Surrogate-model predictions

4H-SiC in P63mc, O_C-K_i pair; ML-estimated HSE06; defect-pair binding energy for O_C(+2) + K_i(+1) → O_C–K_i(+3) -0.85 eV
monoclinic HfO2, nearest-neighbour pair of Ba substituting for Hf and La occupying one Hf site; ML-predicted HSE06; pair binding energy (Ba_Hf(-2) + La_Hf(-1) → Ba_Hf–La_Hf(-3)) -0.08 eV
wurtzite GaN, substitutional Li on the Ga site paired with the La_Ga substitutional defect at nearest-neighbour distance; surrogate HSE06; energy released by the reaction La_Ga(0) + Li_Ga(-2) → La_Ga–Li_Ga(-2) 0.28 eV